Surrogate-model predictions

tetragonal Fe2B(101)/cubic C(111) junction
functional: ML-r²SCAN+rVV10
remark: this method failed a lab check: work of separation
work of separation per unit area: 4.08 J m-2

anti-ThCr2Si2-type Gd2BiO2(001)/tetragonal AgAuF4(100) junction
functional: ML-r²SCAN+rVV10
remark: this method failed a lab check: work of separation
work of separation per unit area: 5.88 J m-2

cubic NiMnSb(111)/hexagonal Hf5Ge3(0001) junction
functional: ML-r²SCAN+rVV10
work of separation per unit area: 3.27 J m-2

P4/mmm BaNb4O6(100) on P4/nmm BiOI(001)
functional: ML-r²SCAN+rVV10
remark: this method failed a lab check: work of separation
work of separation per unit area: 0.8 J m-2

hexagonal NbAu2(11-20)/cubic RhSi(110) junction
functional: ML-r²SCAN+rVV10
work of separation per unit area: 3.42 J m-2

NaCl-type ThGe(100)/cubic Fe(110) junction
functional: ML-r²SCAN+rVV10
work of separation per unit area: 3.12 J m-2

Fm-3m ScB12(110) on Fm-3m TiC(100)
functional: ML-r²SCAN+rVV10
work of separation per unit area: 3.71 J m-2

Al(111) in contact with HfO2(001) (baddeleyite type)
functional: ML-r²SCAN+rVV10
remark: this method failed a lab check: a work of adhesion's change between two substrates
interface separation energy: 1.28 J m-2

Y(0001) in contact with CuAl2-type W2B(101)
functional: ML-r²SCAN+rVV10
remark: this method has passed no lab check, and failed one on pairs that react
interface separation energy: 3.7 J m-2

fcc Au(110)/CsCl-type ThTe(110) junction
functional: ML-r²SCAN+rVV10
work of separation per unit area: 2.32 J m-2

cubic ZnS(110)/cubic ScNiBi(110) junction
functional: ML-r²SCAN+rVV10
work of separation per unit area: 0.98 J m-2

delafossite PtCoO2(01-12)/hexagonal LaSeF(10-10) junction
functional: ML-r²SCAN+rVV10
remark: this method failed a lab check: work of separation
work of separation per unit area: 0.65 J m-2

rhombohedral RbTbS2(0001)/hexagonal MoTe2(0001) junction
functional: ML-r²SCAN+rVV10
work of separation per unit area: 0.23 J m-2

Ce(111) in contact with CrB-type NbB(111)
functional: ML-r²SCAN+rVV10
remark: this method has passed no lab check, and failed one on pairs that react
interface separation energy: 3.44 J m-2

cubic LuRh2(111)/L12 VRh3(100) junction
functional: ML-r²SCAN+rVV10
work of separation per unit area: 4.9 J m-2

hexagonal TiSe(10-10)/cubic Mg2Ge(110) junction
functional: ML-r²SCAN+rVV10
remark: this method failed a lab check: work of separation
work of separation per unit area: 0.8 J m-2

face-centered cubic Ni(111)/tetragonal Zr5Te4(110) junction
functional: ML-r²SCAN+rVV10
work of separation per unit area: 2.16 J m-2

Zn(0001) in contact with B-type pentoxide-type Ta2O5(111)
functional: ML-r²SCAN+rVV10
remark: this method failed a lab check: a work of adhesion's change between two substrates
interface separation energy: 0.41 J m-2

cubic SrHg(110)/fcc Pd(110) junction
functional: ML-r²SCAN+rVV10
work of separation per unit area: 3.27 J m-2

tetragonal Hf2Si(211)/trigonal MgBe2N2(0001) junction
functional: ML-r²SCAN+rVV10
remark: this method failed a lab check: work of separation
work of separation per unit area: 1.45 J m-2

monoclinic NbSe3(10-1)/WC-type MoP(10-10) junction
functional: ML-r²SCAN+rVV10
work of separation per unit area: 0.41 J m-2

Pm-3m ScPt(110) on C2/m Sc2Si2O7(010)
functional: ML-r²SCAN+rVV10
remark: this method failed a lab check: work of separation
work of separation per unit area: 1.56 J m-2

Ir(111) on Mo2N(001) (anti-anatase structure)
functional: ML-r²SCAN+rVV10
remark: this method has passed no lab check, and failed one on pairs that react
interface separation energy: 4.17 J m-2

hcp Lu(10-11)/defect chalcopyrite ZnIn2Te4(100) junction
functional: ML-r²SCAN+rVV10
remark: this method failed a lab check: work of separation
work of separation per unit area: 1.93 J m-2